Output of a DFT surrogate for possibly hypothetical materials (not simulated directly).

[ML-r2SCAN+rVV10 with HSE06 band edges] hexagonal MoC(11-20) contact to perovskite YScO3(100) (remark: this method failed a lab check): electron barrier = 2.4 eV
[ML-r2SCAN+rVV10 with HSE06 band edges] rhombohedral Pt2Te3(0001) contact to chalcopyrite CuBS2(110) (remark: this method failed a lab check): electron barrier = 1.3 eV
[ML-r2SCAN+rVV10 with HSE06 band edges] hexagonal NbAu2(10-10) contact to tetragonal MgF2(101), fit 2 (remark: this method failed a lab check): electron barrier = 2.7 eV
[ML-r2SCAN+rVV10 with HSE06 band edges] fcc Ni(100) contact to fluorite CaF2(111) (remark: this method failed a lab check): electron barrier = 3.4 eV
[ML-r2SCAN+rVV10 with HSE06 band edges] fcc Ag(110) contact to tetragonal AgInSe2(103) (remark: this method failed a lab check): electron barrier = 0.0 eV
[ML-r2SCAN+rVV10 with HSE06 band edges] B27-TiB(001) contact to cubic Li3Sb(111) (remark: this method failed a lab check): electron barrier = 0.3 eV
[ML-r2SCAN+rVV10 with HSE06 band edges] cubic CoGa(110) contact to α-B6O(01-12), fit 2 (remark: this method failed a lab check): electron barrier = 1.3 eV
[ML-r2SCAN+rVV10 with HSE06 band edges] monoclinic TaAs2(100) contact to tetragonal CdZnTe2(100) [zincblende (110)], fit 2 (remark: this method failed a lab check): electron barrier = 0.7 eV
[ML-r2SCAN+rVV10 with HSE06 band edges] tetragonal Hf3Ge2(110) contact to cubic TiNiSn(110) (remark: this method failed a lab check): electron barrier = 0.1 eV
[ML-r2SCAN+rVV10 with HSE06 band edges] cubic HoTe(100) contact to rhombohedral MoS2(0001) (remark: this method failed a lab check; 4f levels left out): electron barrier = 0.4 eV
[ML-r2SCAN+rVV10 with HSE06 band edges] P63/mmc Pr(0001) on P63/m Si3N4(10-10) (remark: this method failed a lab check; 4f levels left out): electron barrier = 3.1 eV
[ML-r2SCAN+rVV10 with HSE06 band edges] cubic FeCo(110) contact to perovskite YScO3(100) (remark: this method failed a lab check): electron barrier = 2.5 eV
[ML-r2SCAN+rVV10 with HSE06 band edges] cubic CoSi2(110) contact to orthorhombic SrSnO3(010) (remark: this method failed a lab check): electron barrier = 0.6 eV
[ML-r2SCAN+rVV10 with HSE06 band edges] P63/mmc Ru(0001) on P63mc BeO(11-20) (remark: this method failed a lab check): electron barrier = 5.1 eV
[ML-r2SCAN+rVV10 with HSE06 band edges] orthorhombic Mo2C(111) contact to tetragonal CdSnP2(110) (remark: this method failed a lab check): electron barrier = 0.4 eV
[ML-r2SCAN+rVV10 with HSE06 band edges] cubic Nb3Ge(100) contact to rhombohedral CuInO2(11-20) (remark: this method failed a lab check): electron barrier = 0.2 eV